# Estimates from a network trained on simulations for known or invented materials

Calculations on B2 Co3 Fe1 (Fmm2, No. 42) with ML-r²SCAN yield a Debye temperature of 651 K.

Calculations on Hf12 Ni8 Ti1 Zr3 (P2/m, No. 10) with ML-r²SCAN yield a Debye temperature of 259 K.

Calculations on Ga3 Nb1 (I4/mmm, No. 139) with ML-r²SCAN yield a Debye temperature of 455 K.

With ML-r²SCAN, we obtain for Cd2CuIrO6 (I4/m) a Debye temperature of 364 K.

Calculations on Ca5 Cu1 Zn4 (P4/mmm, No. 123) with ML-r²SCAN yield a Debye temperature of 286 K.

Calculations on As1 Bi1 Sn2 (R3m, No. 160) with ML-r2SCAN+rVV10 yield a Debye temperature of 160 K.

Calculations on Ti2Ni4GaAl (P-3m1) with ML-r²SCAN yield a Debye temperature of 466 K.

Calculations on Ag12 Hf1 Pd18 (Amm2, No. 38) with ML-r²SCAN yield a Debye temperature of 263 K.

Calculations on B2 Co2 Sm1 (I4/mmm, No. 139) with ML-r²SCAN yield a Debye temperature of 527 K.

Calculations on Co4 F18 Hf1 Na6 (Cc, No. 9) with ML-r2SCAN+U yield a Debye temperature of 369 K.

Calculations on Mn1 Ta2 Zn1 (R-3m, No. 166) with ML-r²SCAN yield a Debye temperature of 314 K.

Calculations on Au1 Bi1 O6 Sr2 (P2_1/c, No. 14) with ML-r²SCAN yield a Debye temperature of 325 K.